Learned estimates of DFT results for materials that may not exist (not simulated directly).

We ran ML-r2SCAN+rVV10 on Ca2LaPO6 (Pc) and found that its shear modulus is 65 GPa.